Neural-network predictions for real and hypothetical materials.

Calculations on the PbTi$_{0.5}$Sn$_{0.5}$O$_{3}$/LaScO$_{3}$ interface on a (001) PrScO$_{3}$ substrate with an ML model of a dielectric-dependent hybrid+SOC (remark: this method failed a lab check) yield a hole barrier from the first layer into the second of 0.81 eV.
With an ML model of a dielectric-dependent hybrid+SOC, we obtain for the KSb$_{0.5}$Nb$_{0.5}$O$_{3}$/LaSc$_{0.75}$Ga$_{0.25}$O$_{3}$ interface on a (001) K$_{0.5}$Ag$_{0.5}$SbO$_{3}$ substrate (remark: this method failed a lab check) a hole barrier from the first layer into the second of -0.44 eV.